Estimates for ideal, clean interfaces

formula	method	interface separation energy [J m⁻²]
I4/mmm TiGa3(101) on Im-3m Li(100)	ML-estimated r2SCAN+rVV10	2.1